Machine-learning estimates, not calculations

At the ML-predicted r²SCAN+rVV10 level, cubic FeRh (110) grown on NaCl-type ThP (100) shows a W_sep of 2.38 J/m2.